Rough figures, taken from calculations and perturbed at random.

Within approximate r2SCAN+rVV10 with HSE06 band edges, the conduction band offset of the top layer with respect to the bottom layer for monolayer SiH stacked on monolayer WSe2 comes to about 1.26 eV.
Approximate HSE06 pairing energy (energy cost of separating the pair) for neutral defects for a defect pair of fluorine incorporated on the oxygen sublattice and lithium incorporated on the gallium sublattice in monoclinic Ga2O3: 4.6 eV.
For the (+2/+1) charge transition level above the VBM of a selenium-vacancy complex in c-Si (remark: at or just beyond a band edge in HSE06), approximate r2SCAN yields -0.43 eV.
The short answer is that the approximate HSE06 + SOC conduction band offset of the second layer with respect to the first layer for Al0.875Ga0.125As0.3125Sb0.6875/GaAs1−xSbx (x = 0.4375) grown on InP(001) is about -0.48 eV.
For a system consisting of Ge incorporated on Ga or In sites at the In0.25Ga0.75As/GaAs(001) heterojunction interface (impurity sheet density 1.56×10¹⁴ cm⁻²), the approximate HSE06 E_seg (relative to bulk GaAs) is about -0.1 eV.
What does approximate r2SCAN with HSE06 band edges give for the Schottky barrier Φ_p of Sn in contact with Cd2SeTe (110) (remark: this method failed a lab check: a barrier's change between two contacts on one III–V crystal; this method failed a lab check: a barrier's change between two nitrides or other such compounds on Si or Ge)? 0.8 eV.
Applied to a defect pair of cadmium incorporated on the gallium sublattice and sulfur incorporated on the phosphorus sublattice in zincblende GaP, approximate r2SCAN gives the minimum energy found with respect to the nearest pair for charge 0 and defect–defect distance 4.52 Å as about 0.43 eV.
For TaIr in contact with ZnO (0001) (remark: this method failed its lab check), approximate r2SCAN with HSE06 band edges gives the Schottky barrier Φ_n as about 0.29 eV.
